Properties predicted by machine learning for possibly hypothetical materials

[ML-r2SCAN with HSE06 band edges] Ca2AgBiS4 (Fmm2), Ge_Bi, in the growth that favours it most (remark: further charges may be stable): formation energy with the Fermi level at midgap = 0.64 eV
[ML-r2SCAN+U] BaFeVF6 (P1): bulk modulus K = 60 GPa
[ML-r²SCAN] Zn8Ga15BO32 (R-3m), (01-12)-oriented surface, from the bulk band edges: ionisation energy = 7.06 eV
[ML-r2SCAN+rVV10] WMoTe2S2 (Pmn21), (010)-oriented surface: ionisation energy = 4.94 eV